Estimates only: a machine-learned model predicted what each named method would give, and no value below is a calculation or measurement. Some random noise has been added.

For the Pd(001)/MgO(110) (rock salt structure) boundary decorated with 9.4 H atoms per square nanometre (remark: this method failed a lab check: a work of adhesion's change between two substrates), we find the ML-estimated r2SCAN+rVV10 work of separation to be 1.8 J/m2.
The ML-estimated r2SCAN+rVV10 number for the relaxed film-substrate work of separation of an overlayer of NiAl(110) on rock salt-type ZrC(001) with 4.5 atoms/nm² of Cl at the buried interface (remark: this method has passed no lab check, and failed one on pairs that react) is 0.5 J/m2.
Based on ML-estimated r2SCAN, the work of separation for an interface holding S at 10.7 atoms per nm² between Cr(110) and matlockite-type LaOBr(001) (remark: not checked against measurements) is estimated at 0.00 J/m².
For Pb(111) in contact with berlinite-type AlPO4(10-12) across an interface containing 7.4e14 Cl atoms per square centimetre (remark: this method failed a lab check: a work of adhesion's change between two substrates), the relaxed work of adhesion expected from ML-estimated r2SCAN+rVV10 is 0.2 J/m².
Here the interfacial work of separation for the Rh(001)/CaF2(111) (fluorite structure) boundary decorated with H at 5.9 atoms per nm² (remark: this method failed a lab check: a work of adhesion's change between two substrates) is given by ML-estimated r2SCAN+rVV10 as 0.5 J/m2.
The ML-estimated r2SCAN value of the interfacial work of separation (both surfaces relaxed, impurity retained by the one that binds it more strongly) for the Ni(111)/Si3N4(0001) (α-silicon nitride structure) stack with Cl at an areal density of 7.7 nm^-2 between the layers (remark: not checked against measurements) is about 0.23 J/m2.
Using ML-estimated r2SCAN+rVV10, we find that the relaxed separation energy per unit area for Ru(0001) deposited over 7.7e14 P atoms per square centimetre on anti-CdI2-type Ta2C(01-12) (remark: this method has passed no lab check, and failed one on pairs that react) is 3.8 J/m2.
For the Cu3Au(111)/TiSi2(111) (C49 structure) interface with 8.0 F atoms per square nanometre (remark: this method has passed no lab check, and failed one on pairs that react), ML-estimated r2SCAN+rVV10 gives the relaxed work of separation as about 0.59 J/m2.
Entry for Pb(111) on rutile-type MgF2(110) with 0.57 ML of O between them (remark: this method failed a lab check: a work of adhesion's change between two substrates): ML-estimated r2SCAN+rVV10 relaxed work of separation (impurity left on the energetically preferred surface) = 0.8 J/m².
We report the ML-estimated r2SCAN relaxed adhesion energy (work per area to split the interface, minimized over which surface keeps the impurity) for the Sn(100)/rock salt-type SrO(110) interface after the addition of a sheet density of 9.8e14 P atoms per cm² (remark: not checked against measurements) as 0.2 J/m².
Checked the ML-estimated r2SCAN work of adhesion (energy per area to part the interface into relaxed surfaces, leaving the impurity where the energy is lower) for an overlayer of Ni(111) on rutile-type RuO2(100) with 2/3 ML of Cl at the buried interface (remark: not checked against measurements) and got 0.7 J/m².
The ML-estimated r2SCAN data give the relaxed adhesion energy (work per area to split the interface, minimized over which surface keeps the impurity) for the Al(111)/CrB-type TaB(101) boundary decorated with Al at an areal density of 5.9 nm^-2 (remark: not checked against measurements) as 2.17 J/m2.
For In(101) in contact with rock salt-type ZrC(001) across an interface containing 5.4 atoms of N per square nanometre (remark: this method has passed no lab check, and failed one on pairs that react), ML-estimated r2SCAN+rVV10 gives the relaxed film-substrate work of separation as 1.01 J/m².
What does ML-estimated r2SCAN+rVV10 give for the relaxed work of separation (impurity left on the energetically preferred surface) of Pd(111) deposited over S at 9.7 atoms per nm² on olivine-type BeAl2O4(100) (remark: this method failed a lab check: a work of adhesion's change between two substrates)? 0.79 J/m2.
The predicted relaxed work of adhesion for the Pd(111)-on-Hf-ended SrHfO3(101) (orthorhombic perovskite structure) interface carrying 3.0e14 atoms/cm² of Cr (remark: not checked against measurements), using ML-estimated r2SCAN, is 1.7 J/m2.
ML-estimated r2SCAN puts the relaxed work of separation (cost per unit area of detaching the film, with the impurity on the more favourable face) for a film of Sn(100) on Al2O3(0001) (corundum structure) with 4.3e14 atoms/cm² of H at the interface (remark: not checked against measurements) at about 0.0 J/m².
